Rough figures, taken from calculations and perturbed at random

[approximate HSE] HfO2 [Pca21], interstitial H next to interstitial O: binding energy (positive if they attract) (H_i(+1) + O_i(-2) → H_i–O_i(-1)) = 0.87 eV